Nb4V15Ge5Ru8 (space group I-4m2)
functional: ML-r2SCAN
incompressibility: 229 GPa

BL WAg2Se4
functional: ML-r²SCAN+rVV10
remark: this method failed a lab check
work of separation W_sep: 0.280 J/m²

C18H8In2N4Se4 (space group P-1)
functional: ML-r²SCAN+rVV10
electron effective mass m*: 4.3 m_e

(110) Cd4Te3Se surface (space group P-43m)
functional: ML-r2SCAN
surface energy per unit area: 0.29 J/m²